Estimated by a model fitted to DFT

Q: What does ML-predicted r²SCAN+rVV10 give for tetragonal TaP(101) grown on cubic ZnSe(110) (remark: this method failed a lab check: work of separation)?
A: The W<sub>sep</sub> is 1.08 J/m2.